Approximate values: calculated results with some random noise added.

For a system consisting of the P-on-Sb substitutional defect at the interface of InAs on (001)-oriented GaSb (0.66×10¹⁴ per cm²), the approximate r2SCAN meta-GGA band offset shift (InAs − GaSb) is about 0.00 eV.
Result for the Al₀.₂₅Ga₀.₇₅As/GaAs(001) heterojunction with an interfacial Cl interstitial (1.56×10¹⁴ per cm²), approximate r2SCAN meta-GGA level, band offset shift (Al₀.₂₅Ga₀.₇₅As − GaAs): 0.05 eV.
The approximate r2SCAN meta-GGA result for the shift of ΔEv and ΔEc (Ge − Si₀.₂₅Ge₀.₇₅) of substitutional Pb on Ge or Si sites at the Ge/Si₀.₂₅Ge₀.₇₅(001) interface (1.59×10¹⁴ per cm²) (remark: the alloy is an ordered stand-in) is 0.00 eV.
In approximate r2SCAN meta-GGA, the band offset shift (In₀.₅Ga₀.₅As − InP) associated with boron substituted for gallium or indium at the interface between In₀.₅Ga₀.₅As and the InP(001) substrate (1.43×10¹⁴ per cm²) is about -0.02 eV.
This section concerns the As-on-P substitutional defect at the interface of In₀.₅Al₀.₅P on (001)-oriented In₀.₅Ga₀.₅P (1.55×10¹⁴ per cm²), whose band offset shift (In₀.₅Al₀.₅P − In₀.₅Ga₀.₅P) in approximate r2SCAN meta-GGA is -0.01 eV.
The approximate r2SCAN meta-GGA value of the band offset shift (AlAs − GaAs) for H as an interstitial at the interface of AlAs on GaAs(001) (1.56×10¹⁴ per cm²) (remark: a nearly equal site gives another shift) is -0.1 eV.
Estimated band offset shift (In₀.₅Al₀.₅As − In₀.₅Ga₀.₅As) for B replacing Al, Ga or In at the interface of In₀.₅Al₀.₅As grown on (001) In₀.₅Ga₀.₅As (1.44×10¹⁴ per cm²) (approximate r2SCAN meta-GGA): -0.04 eV.
In approximate r2SCAN meta-GGA, the band offset shift (GaAs − Ge) associated with Pb substituting for Ge at the interface between GaAs and the Ge(001) substrate (0.78×10¹⁴ per cm²) is about 0.03 eV.
For Pb_Ge or Pb_Si at the Si₀.₅Ge₀.₅/Si(111) interface (0.65×10¹⁴ per cm²) (remark: the alloy is an ordered stand-in), the band offset shift (Si₀.₅Ge₀.₅ − Si) at the approximate r2SCAN meta-GGA level of theory is 0.00 eV.
For a system consisting of Sn_Ge or Sn_Si at the Si₀.₅Ge₀.₅/Si(110) interface (1.19×10¹⁴ per cm²) (remark: the alloy is an ordered stand-in), the approximate r2SCAN meta-GGA band offset shift (Si₀.₅Ge₀.₅ − Si) is about 0.0 eV.
Question: For Al in place of Ga or In at the interface of In0.25Ga0.75As on GaAs(001) (1.56×10¹⁴ per cm²), what is the band offset shift (In₀.₂₅Ga₀.₇₅As − GaAs) in approximate r2SCAN meta-GGA? Answer: about 0.0 eV.
Property: band offset shift (InAs − GaSb); system: the B-on-Ga substitutional defect at the interface of InAs on (001)-oriented GaSb (0.66×10¹⁴ per cm²); approximate r2SCAN meta-GGA value: about 0.0 eV.
For the band offset shift (AlN − GaN) of the AlN/GaN(0001) heterojunction with an interfacial H interstitial (2.85×10¹⁴ per cm²), approximate r2SCAN meta-GGA yields -0.14 eV.
